Surrogate-model predictions

ZnIn2Te4(100) (I-4)/ZnRh2O4(100) (Fd-3m) stack / estimated r2SCAN+rVV10 / work of separation per unit area 1.4 J/m²
Fe(110) (Im-3m)/Ba2ZrO4(001) (I4/mmm) stack / estimated r2SCAN+rVV10 (remark: this method failed a lab check: work of separation) / work of separation per unit area 0.6 J/m²
V5Si3(101) (I4/mcm)/Nb3B2(111) (P4/mbm) stack / estimated r2SCAN+rVV10 / work of separation per unit area 4.9 J/m²
Ta2N(11-2-1) (P-31m)/InSe(0001) (P6_3/mmc) stack / estimated r2SCAN+rVV10 (remark: this method failed a lab check: work of separation) / work of separation per unit area 1.6 J/m²
Rh(001) deposited on YAlO3(010) / estimated r2SCAN+rVV10 (remark: this method failed a lab check: a work of adhesion's change between two substrates) / interface separation energy 2.4 J/m²
V3Ge(100) (Pm-3n)/Cu(100) (Fm-3m) stack / estimated r2SCAN+rVV10 / work of separation per unit area 3.2 J/m²
Rh2P(100) (Fm-3m)/RuB2(110) (Pmmn) stack / estimated r2SCAN+rVV10 / work of separation per unit area 4.7 J/m²
Ni(100) (Fm-3m)/GeS(100) (Pnma) stack / estimated r2SCAN+rVV10 (remark: this method failed a lab check: work of separation) / work of separation per unit area 1.9 J/m²
NiSi2(110) (Fm-3m)/GeSe(001) (Pnma) stack / estimated r2SCAN+rVV10 (remark: this method failed a lab check: work of separation) / work of separation per unit area 0.7 J/m²
Ba2ZnO3(001) (C2/c)/Si(100) (Fd-3m) stack / estimated r2SCAN+rVV10 / work of separation per unit area 1.4 J/m²
CuAl(10-1) (C2/m)/ScPt3(100) (Pm-3m) stack / estimated r2SCAN+rVV10 / work of separation per unit area 4.4 J/m²
I4/mcm Ta2B(101) on I4/m Nb5Te4(110) / estimated r2SCAN+rVV10 / work of separation per unit area 2.2 J/m²
IrO2(110) (P4_2/mnm)/Nb6C5(021) (C2/m) stack / estimated r2SCAN+rVV10 / work of separation per unit area 3.2 J/m²
YIr2(110) (Fd-3m)/Cu2O(110) (Pn-3m) stack / estimated r2SCAN+rVV10 (remark: this method failed a lab check: work of separation) / work of separation per unit area 3.1 J/m²
PbTe(100) (Fm-3m)/MgO(100) (Fm-3m) stack / estimated r2SCAN+rVV10 / work of separation per unit area 0.4 J/m²
W(110) deposited on OsB2(210) / estimated r2SCAN+rVV10 (remark: this method has passed no lab check, and failed one on pairs that react) / interface separation energy 4.7 J/m²
Ca(111) (Fm-3m)/NiGe(011) (Pnma) stack / estimated r2SCAN+rVV10 / work of separation per unit area 2.4 J/m²
SrHfO3(101) (Pnma)/AgIn5Se8(001) (P-42m) stack / estimated r2SCAN+rVV10 / work of separation per unit area 0.7 J/m²
ScPd3(111) (Pm-3m)/NbPd3(112) (I4/mmm) stack / estimated r2SCAN+rVV10 / work of separation per unit area 4.1 J/m²
Ti(10-10) (P6_3/mmc)/BAsO4(100) (I-4) stack / estimated r2SCAN+rVV10 (remark: this method failed a lab check: work of separation) / work of separation per unit area 4.1 J/m²
NbSi2(10-11) (P6_222)/ZrGe(001) (Pnma) stack / estimated r2SCAN+rVV10 / work of separation per unit area 2.7 J/m²
I4/mmm NbPd3(001) on Fm-3m LaMg3(111) / estimated r2SCAN+rVV10 / work of separation per unit area 2.8 J/m²
Bi(0001) deposited on Ti-terminated Ti5Si3(10−11) / estimated r2SCAN+rVV10 (remark: this method has passed no lab check, and failed one on pairs that react) / interface separation energy 1.7 J/m²
P2/c ScNbO4(010) on I4/mmm SrO2(001) / estimated r2SCAN+rVV10 / work of separation per unit area 1 J/m²